Estimated by a model fitted to DFT

At the ML-estimated r2SCAN+rVV10 level, a rhombohedral PdCoO2(01-12)/body-centered tetragonal In(101) stack shows an interfacial work of separation of 1.59 J/m².
According to ML-estimated r2SCAN+rVV10, a tetragonal Ca4As2O(001)/hexagonal BeO(11-20) stack has an interfacial work of separation of 0.51 J/m².
At the ML-estimated r2SCAN+rVV10 level, a tetragonal TaO2(100)/spinel Co3O4(111) stack (remark: this method failed a lab check: work of separation) shows an interfacial work of separation of 1.16 J/m².
At the ML-estimated r2SCAN+rVV10 level, a tetragonal Sn(110)/trigonal CaZn2As2(10-11) stack (remark: this method failed a lab check: work of separation) shows an interfacial work of separation of 0.59 J/m².
According to ML-estimated r2SCAN+rVV10, Imm2 Cu2SnTe3(121) on P63mc MoN(11-20) has an interfacial work of separation of 1.93 J/m².
At the ML-estimated r2SCAN+rVV10 level, a tetragonal TaMoN(001)/cubic ZrMo2(110) stack shows an interfacial work of separation of 3.01 J/m².
At the ML-estimated r2SCAN+rVV10 level, a rock-salt InTe(110)/hexagonal Ti3Se4(10-10) stack shows an interfacial work of separation of 1.03 J/m².
According to ML-estimated r2SCAN+rVV10, Mo(110)/Bi2O3(010) (remark: this method failed a lab check: a work of adhesion's change between two substrates) has an interfacial work of separation of 1.52 J/m².
At the ML-estimated r2SCAN+rVV10 level, I41/amd YSi2(101) on Fm-3m HgPo(100) shows an interfacial work of separation of 1.44 J/m².
At the ML-estimated r2SCAN+rVV10 level, R32 Ni3Se2(01-12) on P4/mmm CuAu(001) shows an interfacial work of separation of 1.92 J/m².
According to ML-estimated r2SCAN+rVV10, an orthorhombic HfSi(001)/tetragonal TaP(103) stack has an interfacial work of separation of 2.46 J/m².
At the ML-estimated r2SCAN+rVV10 level, P63mc MoN(10-10) on Fm-3m YP(100) shows an interfacial work of separation of 1.63 J/m².